Machine-learning estimates, not calculations

According to estimated HSE06, Br on O's site next to interstitial Li in α-quartz SiO2 (P3221) has a binding energy of the complex (Br$_\text{O}^{-}$ + Li$_\text{i}^{-}$ ⇌ (Br$_\text{O}$–Li$_\text{i}$)$^{2-}$, positive = bound) of 0.27 eV.
According to ML-estimated HSE06, a Vac$_\text{O}$-Vac$_\text{O}$ pair in monoclinic zirconium oxide (P2$_{1}$/c, #14) (remark: shallow levels aren't counted) has a charge-state transition level (2+/+) under the CBM of 1.45 eV.
At the ML-estimated HSE06 level, a Be$_\text{Si}$-Te$_\text{Si}$ pair in 4H-carborundum shows a binding energy of the complex (Be$_\text{Si}^{2-}$ + Te$_\text{Si}^{2+}$ ⇌ (Be$_\text{Si}$–Te$_\text{Si}$)$^{0}$, positive = bound) of 2 eV.
According to ML-estimated HSE06, a Be$_\text{Hf}$-In$_\text{Si}$ pair in tetragonal hafnium orthosilicate (I4$_{1}$/amd, #141) (remark: shallow levels aren't counted) has a charge-state transition level (2+/+) under the CBM of 7.18 eV.
At the surrogate HSE06 level, Ag on Hf's site next to Ti on Hf's site in monoclinic HfO2 (P21/c) (remark: shallow levels aren't counted) shows a charge-state transition level (0/-) under the CBM of 4.85 eV.
According to ML-estimated r2SCAN, interstitial N diffusion in zinc blende aluminium arsenide (singly positive) has a migration barrier of 1.71 eV.
At the ML-predicted HSE06 level, a Se$_\text{N}$-O$_\text{i}$ pair in w-aluminium nitride shows a binding energy of the complex (Se$_\text{N}^{+}$ + O$_\text{i}^{+}$ ⇌ (Se$_\text{N}$–O$_\text{i}$)$^{2+}$, positive = bound) of 0.33 eV.
At the ML-HSE06 level, a Ga$_\text{Ti}$-Na$_\text{Ti}$ pair in rutile titania (P4$_{2}$/mnm, #136) (remark: shallow levels aren't counted) shows a charge-state transition level (2-/4-) referenced to the VBM of 1.01 eV.